Learned estimates of DFT results for real and hypothetical materials (not first-principles results)

Formula & Space group & System & Method & Result \\
\hline
Sr₃Te₂Se & P3̄m1, trigonal & (001) surface, from the bulk band edges & ML-r2SCAN+rVV10 & VBM depth below vacuum 4.5 eV \\
YTiBO₅ & C2/c, monoclinic & - & ML-r2SCAN+U & E_form -3.4 eV atom⁻¹ \\